Machine-learning estimates, not calculations

{"compound": "Hf0.5Zr0.5O2 in hafnia's polar orthorhombic form, with Hf and Zr in alternate (001) planes", "system": "C on Zr's site next to La on Hf's site", "method": "ML-estimated HSE06", "binding energy with pair and constituents neutral [eV]": 1.38}
{"compound": "zinc-blende SiGe", "space_group": "F-43m", "system": "nearest-neighbor pair of an extra, interstitial N atom and a Be atom occupying a Si site, an ordered alloy", "method": "ML-estimated HSE06", "equilibrium binding energy at the conduction band's bottom [eV]": -0.2}
{"compound": "crystalline InGaZnO4, with Ga and Zn ordered in rows", "system": "Ge_In-K_In pair", "method": "surrogate HSE06", "equilibrium binding energy at the conduction band's bottom [eV]": 0.96}
{"compound": "hexagonal La2O3", "space_group": "P-3m1", "system": "first-neighbour pair formed by Ca substituting for La and Ga substituting for La", "method": "ML-estimated HSE06", "binding energy associated with Ca_La(0) + Ga_La(0) → Ca_La–Ga_La(0) [eV]": 0.34}
{"compound": "zinc-blende GaAs", "space_group": "F-43m", "system": "complex of a Li interstitial and a Mn interstitial", "method": "surrogate HSE06", "binding energy evaluated at the conduction band's bottom [eV]": 0.22}
{"compound": "hexagonal GaN", "system": "Cl_N-Sn_Ga pair", "method": "ML-HSE06", "pair binding energy for a Fermi level at the conduction band's bottom [eV]": 0.42}
{"compound": "monoclinic HfO2", "system": "nearest-neighbor pair of an extra, interstitial K atom and an extra, interstitial Cu atom", "method": "surrogate HSE06", "binding energy for all-neutral constituents [eV]": 1.47}
{"compound": "BN", "space_group": "F-43m", "system": "nearest-neighbour pair of As at a site normally held by N and O on the N sublattice", "method": "ML-estimated HSE06", "pair binding energy for a Fermi level at the valence band's top [eV]": -0.74}